None of the values below was calculated or measured; each is a machine-learned estimate of what the named method would yield. Some random noise has been added.

In ML-predicted r2SCAN meta-GGA, the dopant segregation energy (best interface site relative to the semiconductor interior, negative if the interface is preferred) associated with substitutional tin on the Si site at the buried interface of Cu-covered Si(110) (remark: an idealized interface) is -0.1 eV.
Density functional theory with ML-predicted r2SCAN meta-GGA puts the bulk-to-interface segregation energy for V4As3 on Si(111) with one oxygen atom in an interstitial position at the interface (remark: an idealized interface) at about -0.21 eV.
In the ML-predicted r2SCAN meta-GGA description of the Mo/Si(001) interface with an interstitial sulfur atom (remark: an idealized interface), the interface segregation energy (lowest-energy interface site minus semiconductor bulk site) is about -1.7 eV.
Turning to interstitial hydrogen at the interface between Lu and Si(110) (remark: an idealized interface), the ML-predicted r2SCAN meta-GGA interface segregation energy (referenced to the dopant inside the semiconductor, negative if the best interface site attracts it) amounts to -1.5 eV.
ML-predicted r2SCAN meta-GGA | one aluminum atom in an interstitial position sitting between the Ga0.7La0.3O1.5 film and the Si(001) surface (remark: an idealized interface; a learned potential made the glass) | interfacial dopant segregation energy | about -3.69 eV
Note that the ML-predicted r2SCAN meta-GGA interface segregation energy (referenced to the dopant inside the semiconductor, negative if the best interface site attracts it) for one zirconium atom in an interstitial position at the interface that Si(111) forms with WP2 (remark: an idealized interface) is -2.7 eV.
ML-predicted r2SCAN meta-GGA | a substitutional indium atom at the interface of TaSi2 (CrSi2 type) on Ge(110) (remark: an idealized interface) | interfacial segregation energy | about -0.4 eV
The ML-predicted r2SCAN meta-GGA data give the segregation energy (energy change on moving the dopant from inside the semiconductor to its most stable interface site) for the C_Si substitutional defect where Mo3Si (A15) meets Si(111) (remark: an idealized interface) as 0.45 eV.
The value we adopt for the ML-predicted r2SCAN meta-GGA segregation energy (best interface site versus semiconductor bulk, negative values favour pile-up) of substitutional magnesium on the Si site where Nb3Ge (A15) meets Si(001) (remark: an idealized interface) is -2.8 eV.
